Estimates, from a fitted model

# ML-estimated C_12 [gigapascals]; ML-estimated ΔH_f [eV/atom]; ML-estimated highest phonon frequency [wavenumbers]; ML-estimated bulk modulus [gigapascals]
Li₃GdIn₂, 29.7, -0.39, 320, 41.7
TbPSe₄, 20.0, -0.99, 450, 37.2
Cs10Hg3Cl16, 8.0, -1.84, 250, 12.6
Al₀.₇₂Ga₀.₀₈Co₆.₃₂W₀.₈₈, 169, -0.09, 310, 209
La₀.₁Cd₀.₉O, 103, -1.57, 500, 133
Fe₀.₁Pd₀.₉, 134, -0.08, 220, 189
RbRu₃Br₁₀, 12.8, -0.68, 280, 15.1
Na₃TiCr₃S₈, 36.1, -1.19, 390, 55
La₀.₆₈Ru₀.₃₂, 33.8, -0.26, 170, 46.5
KRbBr2, 6.0, -2.03, 120, 14.4
La₂Mn₂O₇, 108, -2.90, 690, 161
Mg₂SnSe₄, 29.2, -1.01, 300, 42.9
cubic Al₂Ge₃O₁₂Si₃ [Ia3̄d, No. 230], 89, -2.65, 1000, 124
Cu5GeP, 96, -0.08, 320, 121
ZnH2, 19.6, 0.04, 1800, 23.2
Cs₅Tb₂PdBr₁₅, 8.3, -1.82, 230, 12.4
PbMg0.6Nb0.4O3, 77, -2.14, 750, 109
Ge₄FePBi₄O₁₈, 34.9, -1.77, 1000, 76
Se₀.₄₁W₀.₅₉, 86, -0.24, 270, 72
LiBa₄Bi₃Mn₃O₁₅, 52, -2.19, 760, 75
Sc₆GeC₈, 90, -0.52, 1100, 148
Tb2Gd3Hf2NbO14, 96, -3.71, 820, 152
GaRh₂N₂, 157, -0.05, 680, 220
Zn₀.₈₈Cd₀.₁₂S, 57, -1.01, 340, 74